1. Ti5Si3/ZnTe(001) stack: ML-r2SCAN interface energy 0.84 J/m²
2. Co2Si/4H-SiC(0001) stack: ML-r2SCAN interface energy 1.95 J/m²